According to ML-r2SCAN+rVV10, MnIn2Se3Te [Cm] has a hole density-of-states effective mass of 2.1 mₑ.